Surrogate-model predictions

Crystal & Theory & Remark & Result \\
\hline
BaZrO3(100) [Pm-3m]/RuP2(101) [Pnnm] interface & estimated r²SCAN+rVV10 & - & ideal work of separation (W_sep) 1.6 J/m2 \\
Pm-3n V3Ge(110) on Imm2 Cu2GeTe3(010) & estimated r²SCAN+rVV10 & - & ideal work of separation (W_sep) 3.4 J/m2 \\
CdGeAs2(110) [I-42d]/RuSi(110) [P213] interface & estimated r²SCAN+rVV10 & - & ideal work of separation (W_sep) 1.9 J/m2 \\
film of W(110) on Mo2N(101) (anti-anatase type) & estimated r²SCAN+rVV10 & this method has passed no lab check, and failed one on pairs that react & separation work 4.7 J/m2 \\
Fm-3m Pt(100) on P63/mmc Ta4AlC3(0001) & estimated r²SCAN+rVV10 & - & ideal work of separation (W_sep) 6.6 J/m2 \\
SrRuO3(100) [Pnma]/Nd(0001) [P63/mmc] interface & estimated r²SCAN+rVV10 & - & ideal work of separation (W_sep) 3.7 J/m2 \\
Zr(10-10) [P63/mmc]/CoGe2(201) [Cmce] interface & estimated r²SCAN+rVV10 & - & ideal work of separation (W_sep) 3.8 J/m2 \\
Ti(10-10) [P63/mmc]/Ba2ZrO4(110) [I4/mmm] interface & estimated r²SCAN+rVV10 & this method failed a lab check: work of separation & ideal work of separation (W_sep) 2.1 J/m2 \\
Sc3InN(100) [Pm-3m]/NbN(100) [Fm-3m] interface & estimated r²SCAN+rVV10 & - & ideal work of separation (W_sep) 3.9 J/m2 \\
Pnma GeS(001) on P42/mnm GeO2(100) & estimated r²SCAN+rVV10 & - & ideal work of separation (W_sep) 0.4 J/m2 \\
PtGe2(101) [Pnnm]/Nb2AlC(0001) [P63/mmc] interface & estimated r²SCAN+rVV10 & - & ideal work of separation (W_sep) 3.9 J/m2 \\
ZrTe(10-11) [P-6m2]/MgMoO4(010) [C2/m] interface & estimated r²SCAN+rVV10 & this method failed a lab check: work of separation & ideal work of separation (W_sep) 1 J/m2 \\
HfRu(111) [Pm-3m]/RuO2(101) [P42/mnm] interface & estimated r²SCAN+rVV10 & - & ideal work of separation (W_sep) 4.7 J/m2 \\
Pnma SrCaGe(100) on F-43m BAs(100) & estimated r²SCAN+rVV10 & - & ideal work of separation (W_sep) 1.5 J/m2 \\
NdSe(100) [Fm-3m]/CdSe(100) [F-43m] interface & estimated r²SCAN+rVV10 & this method failed a lab check: work of separation & ideal work of separation (W_sep) 1.1 J/m2 \\
LaAlO3(01-12) [R-3c]/OsSi(100) [P213] interface & estimated r²SCAN+rVV10 & - & ideal work of separation (W_sep) 1.6 J/m2 \\
VTc(110) [Pm-3m]/YGe3(021) [Cmcm] interface & estimated r²SCAN+rVV10 & - & ideal work of separation (W_sep) 3.3 J/m2 \\
TlF(001) [Pbcm]/SiS2(100) [Ibam] interface & estimated r²SCAN+rVV10 & - & ideal work of separation (W_sep) 0.2 J/m2 \\
HfS2(0001) [P-3m1]/TiO2(101) [I41/amd] interface & estimated r²SCAN+rVV10 & - & ideal work of separation (W_sep) 0.3 J/m2 \\
Pm-3m TbZn(111) on R-3m CdCl2(0001) & estimated r²SCAN+rVV10 & this method failed a lab check: work of separation & ideal work of separation (W_sep) 1.8 J/m2 \\
Nb(110) [Im-3m]/Ta2N(10-10) [P-31m] interface & estimated r²SCAN+rVV10 & - & ideal work of separation (W_sep) 4.3 J/m2 \\
Sn(100) [I41/amd]/TaB2(10-11) [P6/mmm] interface & estimated r²SCAN+rVV10 & - & ideal work of separation (W_sep) 1.5 J/m2 \\
Ni3S2(10-11) [R32]/LaTe(100) [Fm-3m] interface & estimated r²SCAN+rVV10 & - & ideal work of separation (W_sep) 1.6 J/m2 \\
Pnnm PtGe2(110) on P63/mmc Ti(10-11) & estimated r²SCAN+rVV10 & - & ideal work of separation (W_sep) 3.5 J/m2 \\